Neural-network predictions for materials that may not exist (not simulated directly):

## radium telluride (RaTe₂) (C2/m)
ML-r²SCAN+rVV10 results
electron effective mass for density of states calculations: 1.0 mₑ

## AgGaTeSe (Cc)
ML-r²SCAN+rVV10 results
electron effective mass for density of states calculations: 0.08 mₑ

## CdCs₄K₂O₈Si₂ (P1̄)
ML-r2SCAN results
electron effective mass for density of states calculations: 0.5 mₑ

## As₄BeGeSiZn (P2)
ML-r2SCAN results
electron effective mass for density of states calculations: 0.6 mₑ